compound  symmetry  case  method  remark  result
Mn5RhGe3  P63/mcm  -  ML-DFT-PBEsol  -  elastic shear modulus 73 GPa
CsRbCdTe3  Amm2  -  ML-r2SCAN+rVV10  -  average electron effective mass 0.41 m_0
CdSr2Fe2O6  I4/mmm  -  ML-r2SCAN+U  -  average electron effective mass 0.78 m_0
BaSiMoPO8  P-3  -  ML-DFT-HSE06  -  estimated E_gap 2.24 eV
amorphous Al29.9Si6.1Ti2.3O61.7  -  -  ML-DFT-r2SCAN  a learned potential made the glass  ε(0) 8.3
CaCu4Pd  F-43m  (210) facet  ML-DFT-PBEsol  -  specific surface energy 1.48 J m-2
SrMnPoO6  P312  -  ML-DFT-r2SCAN  -  effective hole mass 12.0 m_0
Th3MoOs5W  R-3m  -  ML-DFT-r2SCAN  -  electron-phonon resistivity at 300 K 77 μΩ cm
In3BrCl2O3  R-3  -  ML-r2SCAN+rVV10  -  estimated E_gap 2.20 eV
amorphous Zn34.2Ga7.6W3.1O55.1  -  -  ML-r2SCAN+rVV10  a learned potential made the glass  mass density (ρ) 5.72 g/cm³
FeTe3  P21/m  (31-1) facet  ML-r2SCAN+D4  -  electron work function 4.67 eV
InGa4  Fmmm  (111) surface  ML-DFT-r2SCAN  -  electron work function 4.06 eV
interface between MgIn and 6H-SiC(000-1)  -  -  ML-DFT-r2SCAN  -  interfacial energy 1.46 J m-2
interface between NbCrN and GaN(000-1)  -  -  ML-r2SCAN with HSE06 band edges  this method failed a lab check  electron injection barrier 0.89 eV
ZrPtGe(001) [Pnma]/Zn2SnO4(001) [Imma] [spinel (100)]  -  -  ML-r2SCAN+rVV10 with HSE06 band edges  this method failed a lab check  electron injection barrier -0.03 eV
ScHfMoO6  P1  -  ML-r2SCAN+U  -  elastic shear modulus 88 GPa
Sb on AlGaAs2(001)  -  -  ML-DFT-r2SCAN  -  interfacial energy 0.67 J m-2
K4Ru(NO2)6·H2O  C2/c  -  ML-DFT-HSE06  -  estimated E_gap 3.86 eV
Sc2SbS  Pbcm  (110) facet  ML-DFT-r2SCAN  -  specific surface energy 0.91 J m-2
Li3Cr3AuO9  P-31m  -  ML-r2SCAN+U  -  elastic shear modulus 55 GPa
Ba3Sb2S7  C2/c  As on S's site  ML-DFT-HSE06  further charges may be stable  (0/+) thermodynamic transition level above the valence band edge 1.02 eV
KLiCu2Te2  C2/m  substitutional barium impurity at the potassium site (Ba_K)  an ML model of the study of a defect (r2SCAN+rVV10, against HSE06's band edges)  further charges may be stable  ΔHf of the defect at EF = E_VBM + Eg/2 in its most favorable growth limit 1.31 eV
Si0.96875Ge0.03125/Ge on Si0.25Ge0.75(001)  -  -  ML-HSE06 + SOC  this method failed a lab check  conduction-band offset (Ge minus Si0.96875Ge0.03125) 0.71 eV
a-ZrO2/largely disordered Tl3V interface  -  -  ML-DFT-r2SCAN  a learned potential made the glass  unrelaxed work of adhesion 0.93 J m-2